Estimates from a network trained on simulations

[ML-r²SCAN+rVV10] ZnInSbTeS3 in P-1 (remark: without LO-TO splitting): highest phonon wavenumber at q = 0 (without LO–TO splitting) = 338 cm⁻¹
[ML-DFT-r2SCAN] cubic Bi4CsF13 in P213, cubic (remark: without LO-TO splitting): highest phonon wavenumber at q = 0 (without LO–TO splitting) = 490 cm⁻¹
[ML-DFT-r2SCAN] orthorhombic Ti2Ba2O7 in Cmc21, orthorhombic (remark: without LO-TO splitting): highest phonon wavenumber at q = 0 (without LO–TO splitting) = 905 cm⁻¹
[ML-r²SCAN+rVV10] Ag4P3Se2Br2 in P-1 (remark: without LO-TO splitting): highest phonon wavenumber at q = 0 (without LO–TO splitting) = 484 cm⁻¹
[ML-DFT-r2SCAN] rhombohedral barium hexafluorostannate in R-3, rhombohedral (remark: without LO-TO splitting): highest phonon wavenumber at q = 0 (without LO–TO splitting) = 576 cm⁻¹
[ML-r²SCAN+rVV10] Li3TbMg21Sn7Te31 in I-4c2 (remark: without LO-TO splitting): highest phonon wavenumber at q = 0 (without LO–TO splitting) = 327 cm⁻¹
[ML-DFT-r2SCAN] triclinic Ba2P2WO9 in P-1, triclinic (remark: without LO-TO splitting): highest phonon wavenumber at q = 0 (without LO–TO splitting) = 1150 cm⁻¹
[ML-r²SCAN+U] Fr2NiO2 in I4/mmm (remark: without LO-TO splitting): highest phonon wavenumber at q = 0 (without LO–TO splitting) = 802 cm⁻¹
[ML-r²SCAN+rVV10] K2NpGa2GeTe7 in P21 (remark: without LO-TO splitting): highest phonon wavenumber at q = 0 (without LO–TO splitting) = 239 cm⁻¹
[ML-r²SCAN+rVV10] monoclinic TiSc2BaSe6 in Cm, monoclinic (remark: without LO-TO splitting): highest phonon wavenumber at q = 0 (without LO–TO splitting) = 300 cm⁻¹
[ML-DFT-r2SCAN] hexagonal Ir5Sr in P6/mmm, hexagonal (remark: without LO-TO splitting): highest phonon wavenumber at q = 0 (without LO–TO splitting) = 217 cm⁻¹
[ML-DFT-r2SCAN] cubic Ga64Mn in P-43m, cubic (remark: without LO-TO splitting): highest phonon wavenumber at q = 0 (without LO–TO splitting) = 237 cm⁻¹